Learned estimates of DFT results for known or invented materials

CaPtIn (space group P-62m), (11-22) surface plane; ML-DFT (r2SCAN); E_surf 0.9 J/m^2
Ta2FeB2 (space group P4/mbm), (211) surface plane; ML-DFT (r2SCAN); E_surf 3.3 J/m^2